Mg2BeSi6C3N6 (P1, triclinic), (100) facet by ML-RPBE => energy of carbon adsorption with the revised Perdew–Burke–Ernzerhof (RPBE) functional 2.90 eV
ZrS (P-6m2), (10-11) surface by ML-RPBE => energy of hydrogen adsorption with the revised Perdew–Burke–Ernzerhof (RPBE) functional -0.97 eV
Zn3TeSe2 (Cc), (010) surface by ML-RPBE => energy of nitrogen adsorption with the revised Perdew–Burke–Ernzerhof (RPBE) functional 2.46 eV
CuHfAl2 (P4/mmm), (102) surface by ML-RPBE => energy of oxygen adsorption with the revised Perdew–Burke–Ernzerhof (RPBE) functional -2.18 eV
LiAlC (R-3m, rhombohedral), (11-20) facet by an ML model of the study of adsorption in HSE06+D4 (starting from r2SCAN's structures) => ΔE_ads of O (HSE06-D4) -0.88 eV
Ba8IrCu2 (C2/m), (11-1) surface by ML-RPBE => energy of nitrogen adsorption with the revised Perdew–Burke–Ernzerhof (RPBE) functional -0.63 eV
Fe18CuSb (Imm2, orthorhombic), (121) facet by ML-RPBE => energy of nitrogen adsorption with the revised Perdew–Burke–Ernzerhof (RPBE) functional -0.87 eV
ordered Cd0.125Zn0.875InAlO4 (Fmm2, orthorhombic), (010) facet by an ML model of the study of adsorption in HSE06 (starting from r2SCAN+rVV10's structures) => E_ads(S) from HSE06 0.53 eV